Learned estimates of DFT results for materials that may not exist:

- ordered Ta1.5Nb0.5Tc2CN3 [P-1]: ML-r2SCAN elastic constant C33 572 GPa
- vanadium tantalum carbide (V3TaC2) [R-3m]: ML-r2SCAN elastic constant C33 440 GPa
- yttrium bismuth sulfide (Y5Bi3S) [P63/mcm]: ML-r2SCAN elastic constant C33 120 GPa
- CuFe2(PO4)2(OBr)2 [P-1]: ML-r2SCAN+U elastic constant C33 90 GPa
- La10Co15Ge8B12Ru5 [R-3m]: ML-r2SCAN elastic constant C33 242 GPa
- Ba4GdAl2InO10 [P21/c]: ML-r2SCAN elastic constant C33 178 GPa
- Pd-Ir-Ni compound Pd5IrNi4 [P4/mmm]: ML-r2SCAN elastic constant C33 257 GPa
- Y6V2Zn3In6W [I4mm]: ML-r2SCAN elastic constant C33 119 GPa
- LaCu14Nb [P4/mmm]: ML-r2SCAN elastic constant C33 172 GPa
- Mg3ZnNi19Pd3Rh3 [P-6m2]: ML-r2SCAN elastic constant C33 296 GPa
- BaCuS2 [I-4]: ML-r2SCAN+rVV10 elastic constant C33 73 GPa
- CaSrTa2O7 [Immm]: ML-r2SCAN elastic constant C33 234 GPa
- TiSeO [R3m]: ML-r2SCAN+rVV10 elastic constant C33 61 GPa
- chromium nitride (CrN2) [Pnnm]: ML-r2SCAN elastic constant C33 615 GPa
- La-Zr-Sc-Au compound La4Zr3ScAu4 [P21/c]: ML-r2SCAN elastic constant C33 100 GPa
- LaInAl [Immm]: ML-r2SCAN elastic constant C33 116 GPa